1. amorphous Nb₀.₉₆Zr₀.₀₄O₂.₄₈: ML-r2SCAN+rVV10 (remark: a learned potential made the glass) density 4.17 g/cm3
2. amorphous Sb₀.₅₃Se₀.₀₇S₀.₄: ML-r2SCAN+rVV10 (remark: a learned potential made the glass) density 4.75 g/cm3
3. amorphous hafnium zirconium oxynitride (Zr/(Hf+Zr) = 0.21, N/(N+O) = 0.5): ML-r2SCAN+rVV10 (remark: a learned potential made the glass) density 9.17 g/cm3
4. amorphous silicon yttrium oxynitride (Y/(Si+Y) = 0.04, N/(N+O) = 0.53): ML-r2SCAN+rVV10 (remark: a learned potential made the glass) density 2.87 g/cm3